Surrogate-model predictions

MgV2O6(10-1) grown on GeS(100) by ML-predicted r²SCAN+rVV10 → ideal work of separation (W_sep) 0.51 J/m^2
Bi(01-12) grown on AgInTe2(001) by ML-predicted r²SCAN+rVV10 (remark: this method failed a lab check: work of separation) → ideal work of separation (W_sep) 0.49 J/m^2
Rb2SnCl6(110) grown on Sb2Se3(100) by ML-predicted r²SCAN+rVV10 → ideal work of separation (W_sep) 0.19 J/m^2
TiSi2(111) (Fddd) grown on Ba3As2O8(01-12) by ML-predicted r²SCAN+rVV10 (remark: this method failed a lab check: work of separation) → ideal work of separation (W_sep) 0.83 J/m^2